Estimates for ideal, clean interfaces

MoO2(010)–Y(0001) interface / estimated r²SCAN+rVV10 (remark: this method has passed no lab check, and failed one on pairs that react) / interfacial work of separation: 3.68 J/m²
β-Mo2N(001) grown on orthorhombic PdP2O6(010) / estimated r²SCAN+rVV10 (remark: this method failed a lab check: work of separation) / interfacial work of separation: 1.57 J/m²
Td-WTe2(001) grown on zircon-type CaCrO4(110) / estimated r²SCAN+rVV10 (remark: this method failed a lab check: work of separation) / interfacial work of separation: 0.25 J/m²
cubic Rb2Se(110) grown on half-Heusler TmNiSb(110) / estimated r²SCAN+rVV10 / interfacial work of separation: 0.88 J/m²
tetragonal WB(001) grown on tetragonal Sr3Ti2O7(001) / estimated r²SCAN+rVV10 (remark: this method failed a lab check: work of separation) / interfacial work of separation: 1.1 J/m²
orthorhombic V2C(010) grown on orthorhombic CaTi2O4(001) / estimated r²SCAN+rVV10 / interfacial work of separation: 3.48 J/m²
F-43m TiPtSn(100) on R-3m CuCrO2(1-102) / estimated r²SCAN+rVV10 / interfacial work of separation: 1.55 J/m²
rhombohedral PtTe(0001) grown on fcc Au(111) / estimated r²SCAN+rVV10 / interfacial work of separation: 1.14 J/m²
C49 ZrSi2(010) grown on rhombohedral RbNdO2(0001) / estimated r²SCAN+rVV10 (remark: this method failed a lab check: work of separation) / interfacial work of separation: 0.58 J/m²
trigonal MgBr2(0001) grown on cubic ErAuSn(110) / estimated r²SCAN+rVV10 / interfacial work of separation: 0.5 J/m²
Pm-3m MgPd(110) on P63/mmc RhTe(10-10) / estimated r²SCAN+rVV10 / interfacial work of separation: 1.45 J/m²
Fm-3m Cs2PbCl6(110) on Fd-3m Lu2Ti2O7(110) / estimated r²SCAN+rVV10 / interfacial work of separation: 0.48 J/m²
tetragonal AgGaS2(101) grown on orthorhombic BaMgF4(010) / estimated r²SCAN+rVV10 / interfacial work of separation: 0.32 J/m²
F-43m AlSb(110) on P-43m Cu3TaTe4(110) / estimated r²SCAN+rVV10 / interfacial work of separation: 0.67 J/m²
4H-structured SiC(10−10)–AgMg(110) interface / estimated r²SCAN+rVV10 (remark: this method failed its lab check) / interfacial work of separation: 2.29 J/m²
cubic InP(111)B grown on rhombohedral Sb2TeSe2(0001) / estimated r²SCAN+rVV10 / interfacial work of separation: 0.34 J/m²
CsCl-type TmTl(110) grown on tetragonal PdHg(110) / estimated r²SCAN+rVV10 / interfacial work of separation: 2.23 J/m²
orthorhombic Hf3AlN(001) grown on fcc Pt(111) / estimated r²SCAN+rVV10 / interfacial work of separation: 5.27 J/m²
cubic Ta3Al2C(100) grown on NaCl-type NdTe(100) / estimated r²SCAN+rVV10 / interfacial work of separation: 1.98 J/m²
cubic MgPd(110) grown on cubic TiN(100) / estimated r²SCAN+rVV10 / interfacial work of separation: 1.59 J/m²
TaN(10-10) [P-6m2] grown on NaCl-type TbTe(100) / estimated r²SCAN+rVV10 / interfacial work of separation: 1.31 J/m²
tetragonal NbPd3(001) grown on orthorhombic SrNbO3(010) / estimated r²SCAN+rVV10 / interfacial work of separation: 3.17 J/m²
hexagonal Ru(10-11) grown on orthorhombic AlGaN2(100) [wurtzite (11-20)] / estimated r²SCAN+rVV10 (remark: this method failed a lab check: work of separation) / interfacial work of separation: 2.89 J/m²
tetragonal Nb5Se4(100) grown on bcc Nb(110) / estimated r²SCAN+rVV10 / interfacial work of separation: 1.92 J/m²